crystal & theory & shortest interatomic distance across the interface [Å] \\
\hline
cubic HfRu(111) on an antifluorite K$_{2}$S(111) substrate & ML-r²SCAN+rVV10 & 2.48 \\
cubic CaTe(100) on a cubic Ge(100) substrate & ML-r²SCAN+rVV10 & 2.83 \\
Fdd2 PtF4(110) on P63/mmc BaNiO3(10-10) & ML-r²SCAN+rVV10 & 2.30 \\
cubic CaO(100) on a delafossite CuCrO$_{2}$(1$\bar{1}$02) substrate & ML-r²SCAN+rVV10 & 2.01 \\
C15 YNi$_{2}$(111) on a cubic Xe(111) substrate, lattice match 3 & ML-r²SCAN+rVV10 & 3.03 \\
fcc Ag(100) on a zinc-blende BeTe(110) substrate & ML-r²SCAN+rVV10 & 2.49 \\
orthorhombic MgSiN$_{2}$(010) on a tetragonal CaO$_{2}$(001) substrate & ML-r²SCAN+rVV10 & 1.77 \\
δ-NbN(100) on a CsCl-type NdHg(110) substrate, lattice match 2 & ML-r²SCAN+rVV10 & 2.46 \\
CsCl-type ThTe(110) on a hexagonal Ho(0001) substrate & ML-r²SCAN+rVV10 & 3.11 \\
I4/mcm W5Si3(110) on Fm-3m NaF(100), fit 2 & ML-r²SCAN+rVV10 & 2.09 \\
cubic BaZrO$_{3}$(100) on a cubic BaO(100) substrate & ML-r²SCAN+rVV10 & 2.07 \\
orthorhombic Zr$_{3}$AlN(021) on an orthorhombic SrV$_{2}$O$_{6}$(100) substrate & ML-r²SCAN+rVV10 & 1.93 \\
cubic AlP(111)A on a CsInTe$_{2}$(100) [I4/mcm] substrate & ML-r²SCAN+rVV10 & 2.64 \\
monoclinic Sc$_{2}$Si$_{2}$O$_{7}$(010) on a Ruddlesden-Popper Ca$_{3}$Ti$_{2}$O$_{7}$(100) substrate & ML-r²SCAN+rVV10 & 2.00 \\
trigonal Ta$_{2}$C(01$\bar{1}$1) on a tetragonal PtS(101) substrate & ML-r²SCAN+rVV10 & 2.24 \\
cubic LiBr(100) on a rhombohedral GeTe(11$\bar{2}$0) substrate & ML-r²SCAN+rVV10 & 3.18 \\
trigonal TiTe$_{2}$(0001) on a cubic TiN(100) substrate & ML-r²SCAN+rVV10 & 2.97 \\
α-Pt$_{2}$Si(112) on a cubic YPo(100) substrate & ML-r²SCAN+rVV10 & 2.75 \\
orthorhombic Cu$_{2}$SnTe$_{3}$(010) on a hexagonal Ti$_{5}$Si$_{3}$(10$\bar{1}$0) substrate & ML-r²SCAN+rVV10 & 2.44 \\
kagome CoSn(0001) on a hexagonal Hf(10$\bar{1}$1) substrate & ML-r²SCAN+rVV10 & 2.49 \\
P-AuBr(001) on an orthorhombic Ca$_{2}$Si(001) substrate & ML-r²SCAN+rVV10 & 2.53 \\
C2/m Ni3Sn4(100) on I-42d AgGaTe2(101) & ML-r²SCAN+rVV10 & 2.41 \\
tetragonal CdSnP$_{2}$(100) on a trigonal ZrS$_{2}$(0001) substrate & ML-r²SCAN+rVV10 & 2.69 \\
cubic HfW$_{2}$(100) on a rhombohedral BaTiO$_{3}$(11$\bar{2}$0) substrate & ML-r²SCAN+rVV10 & 1.97 \\
orthorhombic AlInN$_{2}$(100) [wurtzite (11-20)] on a tetragonal HfO$_{2}$(101) substrate & ML-r²SCAN+rVV10 & 1.80 \\
monoclinic NbAs$_{2}$(20$\bar{1}$) on a CaFe2O4-type SrY$_{2}$O$_{4}$(001) substrate, lattice match 2 & ML-r²SCAN+rVV10 & 1.91 \\
cubic NaF(100) on a cubic MgAl$_{2}$O$_{4}$(110) substrate & ML-r²SCAN+rVV10 & 1.86 \\
cubic InSb(110) on a 2H-AgAlO$_{2}$(10$\bar{1}$0) substrate & ML-r²SCAN+rVV10 & 2.24 \\
Ia-3d Y3Al5O12(110) on R-3m Sb2Te3(0001) & ML-r²SCAN+rVV10 & 2.46 \\
cubic Ho$_{2}$O$_{3}$(100) on a fcc Au(100) substrate, lattice match 4 & ML-r²SCAN+rVV10 & 2.14 \\
F-43m DyNiSb(110) on P-3m1 CaMg2As2(0001) & ML-r²SCAN+rVV10 & 2.50 \\
cubic HoTl(110) on a rhombohedral KSmS$_{2}$(0001) substrate & ML-r²SCAN+rVV10 & 3.55 \\